Estimated by a model fitted to DFT

surrogate r2SCAN+rVV10 predicts that orthorhombic CaTiO3(100) covered by hexagonal Mg(0001) (remark: this method failed a lab check: work of separation) has an interface separation energy of 1.02 J m⁻².
surrogate r2SCAN+rVV10 gives rhombohedral Ge4As2Te7(0001) covered by trigonal Zr5Te6(11-20) (remark: this method failed a lab check: work of separation) an interface separation energy of 0.85 J m⁻².